Estimated by a model fitted to DFT

hexagonal Ru2B3 (10-10) on TiO2 (110) [P4_2/mnm] by surrogate r2SCAN+rVV10 (remark: this method failed a lab check: work of separation) => ideal work of separation 1.76 J/m2
CsCl-type YbIn (111) on orthorhombic ZrSi (010) by surrogate r2SCAN+rVV10 => ideal work of separation 1.99 J/m2
hexagonal LiPd (0001) on SnSe (111) [Cmcm] by surrogate r2SCAN+rVV10 (remark: this method failed a lab check: work of separation) => ideal work of separation 1.73 J/m2
trigonal Ti2O (10-10) on rhombohedral GeTe (11-20) by surrogate r2SCAN+rVV10 (remark: this method failed a lab check: work of separation) => ideal work of separation 2.83 J/m2
trigonal Ni2In3 (01-11) on cubic Nb3Sn (111) by surrogate r2SCAN+rVV10 => ideal work of separation 2.85 J/m2
Fd-3m Ge(111) on R-3 CrGeTe3(0001) by surrogate r2SCAN+rVV10 => ideal work of separation 0.56 J/m2
B2 TbMg (100) on orthorhombic Cr3C2 (001) by surrogate r2SCAN+rVV10 => ideal work of separation 3.67 J/m2
hexagonal WC (10-10) on L12 CuAu3 (100) by surrogate r2SCAN+rVV10 => ideal work of separation 3.42 J/m2
cubic LaMg2 (111) on trigonal SrMg2N2 (0001) by surrogate r2SCAN+rVV10 (remark: this method failed a lab check: work of separation) => ideal work of separation 1.37 J/m2
tetragonal Zr5Te4 (110) on trigonal Er2O2Se (0001) by surrogate r2SCAN+rVV10 (remark: this method failed a lab check: work of separation) => ideal work of separation 1.01 J/m2
P63/mmc Sr(10-10) on F-43m BeSe(111)A by surrogate r2SCAN+rVV10 (remark: this method failed a lab check: work of separation) => ideal work of separation 1.11 J/m2
interface between Ir (001) and CoSi (001) by surrogate r2SCAN+rVV10 (remark: this method has passed no lab check, and failed one on pairs that react) => ideal work of separation 4.66 J/m2
cubic Nb3Ge (111) on cubic YMg (100) by surrogate r2SCAN+rVV10 => ideal work of separation 2.84 J/m2
B2 TiTc (100) on hexagonal YGa2 (10-11) by surrogate r2SCAN+rVV10 => ideal work of separation 3.38 J/m2
Pnma PdSi(011) on R3m NiS(11-20) by surrogate r2SCAN+rVV10 => ideal work of separation 1.76 J/m2
CsCl-type ThTe (110) on tetragonal Hf5Te4 (110) by surrogate r2SCAN+rVV10 => ideal work of separation 1.32 J/m2